ML estimates (not first-principles results).

Compound; Functional; Interfacial energy σ [J/m^2]
c-BN (110)/VZn3 interface; ML-r2SCAN meta-GGA; 3.5
AlGaAs2 (001)/Y2In interface; ML-r2SCAN meta-GGA; -1.4
AlN (000-1)/RhAs interface; ML-r2SCAN meta-GGA; 2.0
diamond (111)/LuSi interface; ML-r2SCAN meta-GGA; 3.1
H-terminated diamond (110)/ScPt3 interface; ML-r2SCAN meta-GGA; 0.8
GaN (0001)/ZrSi2 interface; ML-r2SCAN meta-GGA; 0.6
TiCu2Al on diamond(111); ML-r2SCAN meta-GGA; 2.9
GaP (001)/Y3Si5 interface; ML-r2SCAN meta-GGA; 0.0
ZnO (0001)/TaPd2 interface; ML-r2SCAN meta-GGA; -0.3
AlGaAs2 (001)/WC interface; ML-r2SCAN meta-GGA; 2.7
ZnO (000-1)/Nb3Au2 interface; ML-r2SCAN meta-GGA; -0.8
AlAs (110)/Pb interface; ML-r2SCAN meta-GGA; 0.8
Er3Si5 on H-terminated diamond(110); ML-r2SCAN meta-GGA; 0.3
GaN (10-10)/Au5Sn interface; ML-r2SCAN meta-GGA; 0.9
CdS (000-1)/HfC interface; ML-r2SCAN meta-GGA; -0.4
GaN (000-1)/ScRh interface; ML-r2SCAN meta-GGA; 1.3
diamond (110)/RuB2 interface; ML-r2SCAN meta-GGA; 4.2
6H-SiC (0001)/MoIr3 interface; ML-r2SCAN meta-GGA; 0.8
Zr2Ni on GaSb(110); ML-r2SCAN meta-GGA; -0.1
ZnO (10-10)/ScPd2Ga interface; ML-r2SCAN meta-GGA; -1.9
Si (001)/PdSb interface, with Pt segregation; ML-r2SCAN meta-GGA; 0.3
GaN (0001)/RhSb interface; ML-r2SCAN meta-GGA; 1.7
Pt2Ga3 on Si(110), with segregated Be; ML-r2SCAN meta-GGA; 0.6
N-terminated diamond (001)/HfH2 interface; ML-r2SCAN meta-GGA; 1.9
MgIr2 on c-BN(001); ML-r2SCAN meta-GGA; 3.9
F-terminated diamond (110)/RuO2 interface; ML-r2SCAN meta-GGA; -4.3
Si (110)/Hf2Cu interface; ML-r2SCAN meta-GGA; -0.1
N-terminated diamond (110)/Mg interface; ML-r2SCAN meta-GGA; 4.4
CdS (0001)/Co interface; ML-r2SCAN meta-GGA; 1.6
ZnSe (001)/HfSi2 interface; ML-r2SCAN meta-GGA; -0.1
InAlAs2 (110)/MoB interface; ML-r2SCAN meta-GGA; 1.8
V on AlGaAs2(110); ML-r2SCAN meta-GGA; 0.5